Approximate values from a learned model for known or invented materials (not simulated directly):

compound; space group; system; functional; formation energy [eV]
MgZn4Se5; I-4; neutral Mg vacancy, Mg-rich; ML-r²SCAN+rVV10; 5.15
NaSr₄SiS₄; Pban, no. 50; neutral V_{Na} defect, Na-rich; ML-r2SCAN meta-GGA; 1.41
Ni₄Bi₈Mo₂Pd₈Au; C2/m, no. 12; neutral V_{Pd} defect, Pd-rich; ML-r2SCAN meta-GGA; 0.53
VNiSi; Pnma, no. 62; neutral Vac_{Si} defect, Si-rich; ML-r2SCAN meta-GGA; 3.76
Ni3ZrO5; P3; neutral Ni vacancy, Ni-rich; ML-r2SCAN meta-GGA; 3.10
Zn₂MgTeO₆; C2/c, no. 15; neutral V_{O} defect, O-rich; ML-r²SCAN+U; 2.93
VI₂O₅; Pnma, no. 62; neutral Vac_{I} defect, I-rich; ML-r²SCAN+U; 1.09
Dy₂PdGeO₆; P2₁/c, no. 14; neutral V_{Pd} defect, Pd-rich; ML-r2SCAN meta-GGA; 2.02
CaErAgS3; C2/m; neutral S vacancy, S-rich; ML-r2SCAN meta-GGA; 2.70
Mn3InCo4Pd12; Fmm2; neutral Co vacancy, Co-rich; ML-r2SCAN meta-GGA; 1.12
zinc thioindate (ZnIn₂S₄); I4̄, no. 82; neutral V_{S} defect, S-rich; ML-r2SCAN meta-GGA; 2.29
LiAl₄CuTe₄S₄; Fd3̄m, no. 227; neutral V_{Al} defect, Al-rich; ML-r²SCAN+rVV10; 3.68
Y4C3; I-43d; neutral C vacancy, C-rich; ML-r2SCAN meta-GGA; 1.57
B₂PS; P3̄m1, no. 164; neutral V_{B} defect, B-rich; ML-r²SCAN+U+rVV10; 2.65
In₂SeS₂; I4₁md, no. 109; neutral V_{S} defect, S-rich; ML-r²SCAN+rVV10; 1.98
Zr₂TiCo₃Se₁₂; P4/mmm, no. 123; neutral V_{Se} defect, Se-rich; ML-r²SCAN+rVV10; 0.71